Machine-learning estimates, not calculations

| Crystal | Space group | System | Theory | Result |
|---|---|---|---|---|
| polar orthorhombic HfO2 | - | interstitial nickel beside indium replacing a hafnium atom | ML-HSE06 | complex binding energy with E_F at mid-gap 0.47 eV |
| 4H-SiC | P63mc | Sn on Si's site next to a vacancy of Si | ML-predicted HSE06 | complex binding energy for total charge -1 0.14 eV |
| rhombohedral LaAlO3 | - | first-neighbour pair formed by substitutional Ca on the Al site and an interstitial Li atom | ML-predicted HSE06 | binding energy with pair and constituents neutral 5.07 eV |
| crystalline InGaZnO4, with Ga and Zn ordered in rows | - | Fe_In-Zn_Ga pair | ML-predicted HSE06 | fixed-charge binding energy for Fe_In(0) + Zn_Ga(-1) → Fe_In–Zn_Ga(-1) 0.05 eV |
| wurtzite GaN | - | Ga_i defect paired with the Cu interstitial at nearest-neighbour distance | ML-estimated HSE06 | pair binding energy at total charge +4 -0.85 eV |
| alpha-Al2O3 | R-3c | Cl at a site normally held by O in the first coordination shell of the Fe-on-Al substitution | ML-predicted HSE06 | binding energy (positive if they attract) (Cl_O(+1) + Fe_Al(-2) → Cl_O–Fe_Al(-1)) 1.75 eV |
| Hf0.5Zr0.5O2 in hafnia's polar orthorhombic form, with Hf and Zr in alternate (001) planes | - | Ge on Hf's site next to N on O's site | ML-estimated HSE06 | energy released by the reaction Ge_Hf(0) + N_O(+1) → Ge_Hf–N_O(+1) 1.07 eV |
| zinc-blende GaAs | - | Zn in place of one Ga atom next to interstitial Cu | ML-estimated HSE06 | binding energy, neutral complex from neutral partners 1.86 eV |
| zinc-blende CdTe | - | nearest-neighbour pair of the P-on-Te substitution and the Cu interstitial | ML-HSE06 | binding energy (positive if they attract) (between neutral defects) 2.12 eV |
| β-Ga2O3 | - | C_O-Be_i pair | surrogate HSE06 | binding energy (positive if they attract) (C_O(0) + Be_i(+2) → C_O–Be_i(+2)) 0.23 eV |
| wurtzite AlN | P63mc | As substituting for N paired with substitutional Sn on the Al sublattice | ML-predicted HSE06 | binding energy (positive if they attract) (between neutral defects) 0.58 eV |
| SiGe, ordered as zinc blende (the real alloy is random) | - | Cu_i interstitial next to interstitial O | estimated HSE06 | binding energy of the pair in charge state -1 0.34 eV |
| bulk 2H-MoS2 | - | complex of B at a Mo site and a Ti atom occupying a Mo site | ML-predicted HSE06 | fixed-charge binding energy for B_Mo(-1) + Ti_Mo(0) → B_Mo–Ti_Mo(-1) 0.56 eV |
| zinc-blende AlAs | F-43m | nearest-neighbor pair of a H interstitial and substitutional Lu on the Al sublattice | estimated HSE06 | Fermi-level-dependent binding energy at mid-gap 0.33 eV |
| silicon | - | interstitial Li beside Te replacing a Si atom | ML-predicted HSE06 | binding energy evaluated at the conduction band's bottom 0.43 eV |
| baddeleyite (ZrO2) | - | Cl_i interstitial next to a Na atom at an interstitial site | ML-predicted HSE06 | binding energy (positive if they attract) (Fermi level at the host's own trapped hole's level) -0.08 eV |
| diamond (C) | - | O on C's site next to interstitial Cu | surrogate HSE06 | binding energy of the complex formed via O_C(-1) + Cu_i(0) → O_C–Cu_i(-1) 4.29 eV |
| α-quartz SiO2 | P3221 | nearest-neighbor pair of a Lu_Si substitution and substitutional Cd on the Si sublattice | ML-HSE06 | binding energy of the complex formed via Cd_Si(0) + Lu_Si(0) → Cd_Si–Lu_Si(0) 1.66 eV |
| zinc-blende ZnSe | F-43m | Li_i interstitial beside a Li_i interstitial | estimated HSE06 | energy lowering upon pairing, Li_i(+1) + Li_i(+1) → Li_i–Li_i(+2) -0.31 eV |
| CaF2 | Fm-3m | Mo in place of one Ca atom paired with P in place of one F atom | surrogate HSE06 | association energy for Mo_Ca(+1) + P_F(0) → Mo_Ca–P_F(+1) 2.6 eV |
| wurtzite ZnO | - | S substituting for O adjacent to the N_O substitutional defect | ML-HSE06 | binding energy (positive if they attract) (N_O(-1) + S_O(0) → N_O–S_O(-1)) -0.02 eV |
| zinc-blende InP | F-43m | N_P-Cu_i pair | estimated HSE06 | binding energy (positive if they attract) (between neutral defects) 0.12 eV |
| quartz-type GeO2 | - | H interstitial beside Mg replacing a Ge atom | ML-predicted HSE06 | neutral complex dissociation energy 4.52 eV |
| cubic In2O3 | - | Cu_In-F_O pair | ML-HSE06 | energy lowering upon pairing, Cu_In(0) + F_O(+1) → Cu_In–F_O(+1) 0.41 eV |
| diamond-cubic Ge | Fd-3m | first-neighbour pair formed by Pt on the Ge sublattice and Au at a site normally held by Ge | surrogate HSE06 | binding energy for Au_Ge(-1) + Pt_Ge(-1) → Au_Ge–Pt_Ge(-2) 0.88 eV |
| zinc-blende BAs | - | first-neighbour pair formed by an extra O atom between lattice sites and La at a site normally held by B | ML-predicted HSE06 | fixed-charge binding energy for La_B(0) + O_i(0) → La_B–O_i(0) 0.43 eV |
| alpha-SnO | P4/nmm | Al-on-Sn substitution and the F interstitial side by side | ML-predicted HSE06 | charge-conserving binding energy for Al_Sn(+1) + F_i(-1) → Al_Sn–F_i(0) 0.63 eV |
| ZrSiO4 | I41/amd | 1NN complex of W occupying one Si site with the Y_Zr substitutional defect | surrogate HSE06 | binding energy with pair and constituents neutral 4.39 eV |
| bixbyite Sc2O3 | - | Na at an interstitial site directly beside a vacancy left by a missing O atom | surrogate HSE06 | reaction energy gain for v_O(+2) + Na_i(+1) → v_O–Na_i(+3) -0.34 eV |
| 2H-WSe2 | - | single Na atom replacing W with Sn occupying one W site as its nearest neighbour | estimated HSE06 | stabilization energy of the pair in Na_W(-1) + Sn_W(-1) → Na_W–Sn_W(-2) 0.51 eV |
| hexagonal La2O3 | P-3m1 | nearest-neighbour pair of the Mo_La substitutional defect and the Zn-on-La substitution | ML-predicted HSE06 | defect-pair binding energy for Mo_La(0) + Zn_La(-1) → Mo_La–Zn_La(-1) 0.32 eV |